# Neural-network predictions for real and hypothetical materials (not simulated directly)

When monoclinic Be8TeSe7 (C2) is calculated with ML-r²SCAN, the largest shear thickness coupling k2 is 1.3 %.
When tetragonal RaHBr (P4/nmm) is calculated with ML-r²SCAN+rVV10, the predicted least direct gap with spin-orbit coupling is 3.70 eV.
When rhombohedral Ir12Co2Zn2Ti (R3m) is calculated with ML-r²SCAN, the interband ε2 (1.25 eV) is 60.
We ran ML-r²SCAN on tetragonal Cu4AgCa5 (P4/mmm) and found that its colour CIELAB (L*) is 82.2.
When tetragonal Ga8FeHo2 (P4/mmm) is calculated with ML-r²SCAN, the resistivity times mean free path is 22.0 ×10⁻¹⁶ Ω m².
When monoclinic VNi7Bi16O48 (C2/m) is calculated with ML-r²SCAN+U, the magnetisation is 0.021 T.
We ran ML-r²SCAN on monoclinic TaLaRa2O6 (C2/m) and found that its predicted least direct gap is 4.16 eV.
We ran ML-r²SCAN on Mg3Nb3Ni10Pt2Rh18 (P4/mmm) and found that its Debye temperature is 428 K.
When rhombohedral ThHf3Cs4S10 (R-3) is calculated with ML-r²SCAN with spin–orbit coupling, the conduction spin splitting coefficient α is 0.0000 eV Å.
When orthorhombic SnTiLi4Sr2S8 (Ama2) is calculated with ML-HSE06+D3, the predicted least direct gap is 3.23 eV.
When YZrZn (Cmcm) is calculated with ML-r²SCAN, the longitudinal sound speed is 4.61 km/s.
When monoclinic ZrNa2O3 (C2/m) is calculated with ML-r²SCAN with spin–orbit coupling, the valence spin splitting is 0.00 meV.
When cubic CoMoNbHf (F-43m) is calculated with ML-r²SCAN, the interband ε2 (1.25 eV) is 41.8.
When orthorhombic Mo2Co2Fe4CrC9 (Imm2) is calculated with ML-r²SCAN, the lead of parallel spins over the best other order is -21 meV per magnetic atom.
When tetragonal Ga2CO (P-4m2) is calculated with ML-r²SCAN, the total infrared intensity is 3357 km/mol.
We ran ML-r²SCAN on ZrTi15Sn8O48 (C2) and found that its electron Frohlich coupling is 3.14.
We ran ML-r²SCAN on monoclinic Sr5Zr6SnTe2Pd (P2/m) and found that its reflectance (dip in reflectance) is 38.7 %.
We ran ML-r²SCAN on trigonal V2Nb3Hf25N30 (P-3m1) and found that its lowest plasma frequency is 2.77 eV.
When O vacancy in UCuP2AuO9 (Fd-3) is calculated with ML-r²SCAN with HSE06 band edges (remark: further charges may be stable), the transition level below conduction band (+1/0) is 1.66 eV.
When Ga3Ag5 (P-1) is calculated with ML-r²SCAN, the states at the Fermi level is 0.274 per eV per atom.
When tetragonal AlTaTb2GeN (I4/mmm) is calculated with ML-r²SCAN, the resistivity times mean free path is 22.6 ×10⁻¹⁶ Ω m².
We ran ML-r²SCAN on TaCu2Pt (I-4m2) and found that its reflectance (633 nm) is 51.9 %.
When Li2YO4 (Fd-3m) is calculated with ML-r²SCAN, the volume is 10.9 Å³/atom.
We ran ML-r²SCAN on monoclinic Ga2ScZr5S3 (C2/m) and found that its reflectance (633 nm) is 50.8 %.